Crystal & Space group & System & Functional & Result \\
\hline
Ba2ZnTeO6 & C2/m & (001) surface, from the bulk band edges & ML-DFT (r2SCAN) & electron affinity χ 2.43 eV \\
trigonal Nb₃TiC₄ & P3̄1m & - & ML-DFT (r2SCAN) & ρ × λ (worst axis) 11.7 ×10⁻¹⁶ Ω m² \\
Zr3Te2S4 & P3m1 & - & ML-r²SCAN+rVV10 & ε2^inter(0.75 eV) 1.69 \\
monoclinic Sc₄SiBSe₂ & P2/m & - & ML-DFT (r2SCAN) & elastic tensor component C66 60.5 GPa \\
CaY2Sc2CdTe8 & Pm & - & ML-r²SCAN+rVV10 shifted to the HSE06 gap & photon energy hν at the 1 per micron onset of direct absorption 1.79 eV \\
PdAu3Sb2 & C2/m & - & ML-DFT (r2SCAN) & √⟨v_F²⟩ 6.95 ×10⁵ m/s \\
orthorhombic In₆Ir₂PtAu₃ & Fmm2 & - & ML-DFT (r2SCAN) & transverse elastic wave velocity vt 1.63 km s⁻¹ \\
hexagonal Cs₃Al₆H₁₂S₄Br & P6₃mc & at 300 K & ML-DFT (r2SCAN) & lattice part of the thermal conductivity along c 0.84 W/mK \\
rhombohedral RbPdTiNbO₆ & R3̄ & - & ML-r²SCAN+U & calculated density 4.68 g/cm3 \\
ZrTaMo2 & Imm2 & - & ML-DFT (r2SCAN) & R(450 nm) 56.2 % \\
monoclinic K₆HBr₃Cl₂ & C2/c & - & ML-r²SCAN+rVV10 and r²SCAN & total infrared intensity 2153 km/mol \\
orthorhombic Cs₂YGe₄ & Imm2 & - & ML-hybrid DFT (HSE06) & volume 35.5 Å3/atom \\
Co(0001)/β-NaFeO2-structured LiGaO₂(100) & - & - & ML-r²SCAN+rVV10 & separation between the metal and substrate slabs 1.91 Å \\
LiCu2Zn5 & I4/mmm & - & ML-DFT (r2SCAN) & elastic tensor component C44 80.2 GPa \\
triclinic LiCeCuS₄ & P1̄ & - & ML-DFT (r2SCAN) & elastic tensor component C33 78 GPa \\
tetragonal CsNaMg₂Sb₂ & P4mm & - & ML-r²SCAN+SOC & valence-band spin-splitting coefficient α 0.1237 eV Å \\